Rough figures, taken from calculations and perturbed at random

formula	symmetry	system	functional	remark	result
bixbyite In2O3	Ia-3	complex of the Al-on-In substitution and a single Al atom replacing In at nearest-neighbour separation	approximate HSE06	-	ε(+1/0) − E_V 0.58 eV
β-Si3N4	-	B_Si-Si_N complex	approximate HSE06	B_Si–Si_N(0) can rearrange into a lower defect; B_Si–Si_N(-2) can rearrange into a lower defect; B_Si–Si_N can rearrange into a lower defect	0/-2 level, VBM-referenced 4.6 eV
diamond cubic Si	-	nearest-neighbour configuration of substitutional C on the Si site and the Si monovacancy	approximate HSE06	-	0/-1 charge-state transition energy above the VBM 0.81 eV
α-Al2O3	-	beryllium in place of one aluminum atom	approximate HSE06	-	thermodynamic charge transition level (+1/0) from the valence band 0.92 eV
hexagonal GeO2	-	F on O's site next to a vacancy of Ge	approximate HSE06	F_O–v_Ge(-3) may not be converged; F_O–v_Ge can rearrange into a lower defect	position of the -1/-3 level above the VBM 3.91 eV
monoclinic HfO2	P21/c	Sc on Hf's site next to interstitial Li	approximate HSE06	-	position of the +1/0 level above the VBM 0.78 eV
rhombohedral LaAlO3	-	La monovacancy next to F substituting for O	approximate HSE06	-	thermodynamic +1/0 level above the valence band 0.82 eV
β-Ga2O3	-	Ge_Ga-Zn_Ga pair	approximate HSE06	-	(+1/0) level measured from the valence band maximum 0.48 eV